Estimates, from a fitted model

# ML-estimated formation enthalpy [eV/atom]; ML-estimated shear modulus [GPa]; ML-estimated hardness [GPa]; ML-estimated compression modulus [gigapascals]
AlFO | -3.7 108 11.7 156
Be2Pd | -0.44 73 8.7 162
ErOs2 | -0.31 81 8.5 233
KBi | -0.44 8.0 0.53 16.6
GaNiAgTe3 | -0.30 18.0 1.91 42.5
BeRh | -0.59 110 4.41 220
DyHg3 | -0.45 19.4 1.49 70
Au2Ag | -0.02 32.4 1.50 151
RbEuSn2O5 | -2.3 51 6.7 102
V8Pd41 | -0.15 66 2.49 188
BaCo4Ni2S9 | -0.73 40.7 4.87 83
Hf2O3 | -3.4 95 14.8 200
CePt2 | -1.1 62 5.1 159
HoAs5 (P21/m) | -0.53 34.2 3.62 61
Zn0.97Mg0.03S | -1.1 31.8 2.11 76
CaCo2 | -0.04 36.0 3.54 92